Q: What does ML-r2SCAN+rVV10 with HSE06 band edges give for a film of Sb2S3 (100) (Pnma) on CsHgF3 (100) (Pm-3m), coincidence cell 3?
A: The valence band offset (Sb2S3 relative to CsHgF3) is 1.06 eV.

Q: What does ML-r2SCAN+rVV10 with HSE06 band edges give for the N_S defect in Mg3SeS2 (space group Fdd2, no. 43) (remark: further charges may be stable)?
A: The acceptor level (−/0) above Ev is 1.14 eV.

Q: What does ML-r2SCAN meta-GGA give for a Sb electrode on amorphous ZrO2 (remark: a learned potential made the glass; this method failed a lab check)?
A: The effective workfunction Φ_eff is 4.52 eV.

Q: What does ML-r2SCAN+rVV10 with HSE06 band edges give for an YNi2 (111) (Fd-3m)/NaAlF4 (010) (Cmcm) stack (remark: this method failed a lab check)?
A: The n-type SBH is 1.15 eV.

Q: What does ML-r2SCAN meta-GGA give for the LiYO2 (102) surface (space group P21/c, no. 14)?
A: The surface formation energy is 0.98 J/m².

Q: What does ML-GW (G0W0@r2SCAN) give for lanthanum tungsten nitride (space group C2/c, no. 15)?
A: The estimated band-gap energy is 3.64 eV.

Task: estimate the ML-r2SCAN+rVV10 result for the Al2GeSiTe6 (010) surface (space group P-1, no. 2).
Answer: surface formation energy 0.18 J/m²

Q: What does ML-r2SCAN meta-GGA give for a single phosphorus impurity atom in silicon (space group Im-3m, no. 229)?
A: The heat of solution ΔH_sol from the pure element is 0.18 eV.

Task: estimate the ML-r2SCAN+rVV10 result for a-Hf0.74Sc0.19Zr0.07O1.181N0.482 (remark: a learned potential made the glass).
Answer: formation energy E_f -3.13 eV/atom

Q: What does ML-r2SCAN+rVV10 give for CuHg2AlTe4 (space group I-4, no. 82)?
A: The shear modulus G is 19.1 GPa.

Task: estimate the ML-r2SCAN meta-GGA result for amorphous 44.6SiO2-41.1TiO2-8Al2O3-6.3Sc2O3 (mol%) (remark: a learned potential made the glass).
Answer: low-frequency dielectric constant 10.4

Q: What does ML-r2SCAN meta-GGA give for the (100) surface of K3BiSe3 (space group P213)?
A: The ionization potential is 4.41 eV.

Task: estimate the ML-r2SCAN with HSE06's shift result for amorphous Si51Y32La13Mo4 oxynitride with 17% N (remark: a learned potential made the glass; this method failed a lab check).
Answer: estimated optical gap E_opt from Tauc extrapolation 4.39 eV

Task: estimate the ML-r2SCAN+rVV10 with HSE06 band edges result for Sr(111) on AlN(11−20) (wurtzite structure).
Answer: n-type SBH 2.31 eV

Q: What does ML-r2SCAN meta-GGA give for Cu2CdGeSe3S (space group Cm, no. 8)?
A: The estimated band-gap energy is 0.30 eV.

Task: estimate the ML model of the study of a defect (r2SCAN, against HSE06's band edges, with one trapped carrier's self-interaction removed) result for Al on Mg's site in Mg2SiO4 (space group Pnma) (remark: further charges may be stable).
Answer: formation energy of the defect with the Fermi level at mid-gap, under growth conditions that favour it -0.26 eV

Task: estimate the ML-HSE06 + spin-orbit coupling result for the junction between Si1−xGex (x = 0.53125) and Si1−xGex (x = 0.625) (substrate: Si(001)) (remark: this method failed a lab check).
Answer: conduction band offset (Si0.375Ge0.625 relative to Si0.46875Ge0.53125) 0.04 eV

Q: What does ML-r2SCAN+rVV10 give for amorphous Hf76Sb24 oxide (remark: a learned potential made the glass)?
A: The Young's modulus of elasticity is 131 GPa.

Task: estimate the ML-r2SCAN meta-GGA result for La3CoRh (space group P-62m, no. 189).
Answer: free-carrier plasma frequency 2.46 eV

Q: What does an ML model of a dielectric-dependent hybrid + spin-orbit coupling give for the junction between BiScxIn1−xO3 (x = 0.75) and CaSnxHf1−xO3 (x = 0.25) (substrate: BiSc0.75In0.25O3(001)) (remark: this method failed a lab check)?
A: The valence band offset (BiSc0.75In0.25O3 relative to CaSn0.25Hf0.75O3) is 1.31 eV.

Q: What does ML-r2SCAN+rVV10 give for amorphous Hf61Sr39 oxynitride with 5% N (remark: a learned potential made the glass)?
A: The Young's modulus of elasticity is 96 GPa.

Task: estimate the ML-r2SCAN meta-GGA result for Al7O2F17 (space group C2/c).
Answer: hole mass 13.2 mₑ

Q: What does ML-r2SCAN+rVV10 give for a-Sb28P5S62Te5 (remark: a learned potential made the glass)?
A: The density ρ is 3.75 g/cm3.

Q: What does ML-r2SCAN meta-GGA give for Sr4ON2 (space group P-1, no. 2)?
A: The mean κ_lat at 300 K with no phonon–isotope scattering (r2SCAN phonon BTE) is 2.26 W m-1 K-1.

Task: estimate the ML-r2SCAN meta-GGA result for Zr3Ag5 (space group P4/mmm, no. 123).
Answer: free-carrier plasma frequency 3.36 eV

Q: What does ML-r2SCAN+rVV10 give for K2(NO2)Br (space group I41/a, no. 88)?
A: The effective mass of electrons is 9.4 mₑ.

Task: estimate the ML-r2SCAN meta-GGA result for the WMo3C6 (0001) surface (space group P63/mcm, no. 193).
Answer: surface formation energy 3.08 J/m²

Q: What does ML-r2SCAN+rVV10 give for single-layer MoSi2N4 contacted by Mo (111)?
A: The unrelaxed work of adhesion is 0.54 J/m².

Task: estimate the ML-HSE06 hybrid DFT result for the F_O defect in niobium dioxide (space group I41/a, no. 88) (remark: further charges may be stable).
Answer: donor level (0/+) above Ev 1.23 eV

Task: estimate the ML-DD-RSH-CAM result for the Li_Sr defect in Sr3Al3Ge2SbO14 (space group P321, no. 150) (remark: further charges may be stable).
Answer: acceptor level (−/0) above Ev 2.60 eV

Task: estimate the ML-r2SCAN+rVV10 result for CuI (100) (F-43m) on top of GaN (10-10) (P63mc) (remark: this method failed a lab check).
Answer: separation work 0.92 J/m²

Task: estimate the ML-r2SCAN meta-GGA result for Sr3Er2Ru12O36 (space group R-3m, no. 166).
Answer: formation enthalpy -1.62 eV/atom